Machine-learning estimates, not calculations

| Formula | Theory | Remark | Separation work [J/m2] |
|---|---|---|---|
| ferroelectric orthorhombic HfO$_{2}$(100) with a Pt(110) overlayer | surrogate r²SCAN+rVV10 | this method failed a lab check: work of separation | 1.62 |
| PbCl$_{2}$(100) with a SnF$_{4}$(001) overlayer | surrogate r²SCAN+rVV10 | - | 0.21 |
| Pm-3n W(111) on Fm-3m Ac(111) | surrogate r²SCAN+rVV10 | - | 3.38 |
| PbI$_{2}$(0001) [4H polytype] with a Ga(001) overlayer | surrogate r²SCAN+rVV10 | this method failed a lab check: work of separation | 0.33 |